## Cr₃C (010)/MgO (100) Schottky contact
ML-r²SCAN+rVV10 with HSE06 band edges results
remark: this method failed a lab check
electron barrier: 2.25 eV

## PtSn₂ (110)/GaAs (110) Schottky contact
ML-r²SCAN+rVV10 with HSE06 band edges results
remark: this method failed a lab check
electron barrier: 0.78 eV

## Pt₃Si (101̄)/Ca₃SnO (110) Schottky contact
ML-r²SCAN+rVV10 with HSE06 band edges results
remark: this method failed a lab check
electron barrier: 0.66 eV

## TbMg (110)/SiC (110) (F4̄3m) Schottky contact
ML-r²SCAN+rVV10 with HSE06 band edges results
remark: this method failed a lab check; 4f levels left out
electron barrier: 0.61 eV